Properties predicted by machine learning for materials that may not exist (not first-principles results).

InGaP2 (I-42d), (102) surface, from the bulk band edges; ML-HSE06; VBM depth below vacuum 5.62 eV
Si0.125Ge0.875/Ge heterostructure, pseudomorphic on Si0.75Ge0.25(001); ML-HSE06 + spin-orbit coupling (remark: this method failed a lab check); VBO (first layer relative to the second layer) -0.14 eV
Cu16PtSi15O48 (P1, #1); ML-HSE06; estimated band gap 3.25 eV
Li3(In2H7)(InH4)2 (P1, #1); ML-r2SCAN; K0 13.4 GPa
CaSiTi2 (P21/m, #11); ML-r2SCAN+rVV10; formation enthalpy -0.38 eV atom⁻¹
Sc3RhPd2Ga3 (P-62m, #189), (21-30) facet; ML-r2SCAN; work function Φ 3.84 eV
melt-quenched amorphous (Sc2O3)0.444(SiO2)0.519(Al2O3)0.037; ML-r2SCAN (remark: a learned potential made the glass); estimated E_gap (incl. tail states) 4.26 eV
Cu2Hf2O5 (P1, #1), (0 0 1) facet, from the bulk band edges; ML-r2SCAN; VBM depth below vacuum 5.20 eV
GeO(SO4) (C2/c, #15), (1 1 -1) facet; an ML model of the study of adsorption in HSE06 (starting from r2SCAN's structures); HSE06 adsorption energy of CO -0.55 eV
rhombohedral BaTiO3(11-20) covered by orthorhombic In4Se3(010); ML-r2SCAN+rVV10 (remark: this method failed a lab check); ideal work of separation (W_sep) 0.55 J/m2
Sc2SnAsS2 (I-42d, #122); ML-r2SCAN+rVV10; formation enthalpy -1.46 eV atom⁻¹
a-W39Pt34P27; ML-r2SCAN (remark: a learned potential made the glass); mass density (ρ) 15.29 g cm⁻³
LuTe2 (Pnnm, #58); ML-r2SCAN; estimated band gap 0.05 eV
Ca3Au2In9 (Immm); ML-r2SCAN; ρ(300 K) 26.3 μΩ cm
Hf2B (I4/mcm); ML-r2SCAN; average linear thermal expansivity at room temperature 6.7 ppm/K
In3Bi2Sb4S12 (P-4); ML-PBEsol + spin-orbit coupling; ρ(300 K) 139 μΩ cm
CaSnO3(001) with a Ta(110) overlayer; ML-r2SCAN+rVV10 with HSE06 band edges; ΦBn 0.15 eV
1L SnO contacted by Y(10-10); ML-r2SCAN+rVV10 with HSE06 band edges (remark: this method failed a lab check); ΦBn 1.75 eV
Mo2Si3 (Pbcn, #60), (1 0 0) facet; ML-r2SCAN; VBM depth below vacuum 4.72 eV
Sr2Ga5As5 (Pnma); ML-r2SCAN and r2SCAN+rVV10; total (electronic + ionic) dielectric constant 19.2
Hg3SeS2 (Cc, #9); ML-r2SCAN+rVV10 (remark: without LO-TO splitting); highest phonon wavenumber at q = 0 (without LO–TO splitting) 270 cm⁻¹
Sr9Al6InSb13 (Pm-3n, #223); ML-r2SCAN+rVV10; modulus of rigidity (G) 22.2 GPa
La2Ni2Ag (Immm, #71), (1 2 1) facet; ML-r2SCAN+rVV10; surface energy 1.07 J/m2
Ta4Pd3S16 (C2/m); ML-r2SCAN+rVV10; ωp 0.88 eV